Estimates from a network trained on simulations for real and hypothetical materials:

When K3BiO3 (I-43m) is calculated with ML-r²SCAN, the largest longitudinal e is 0.00 C/m².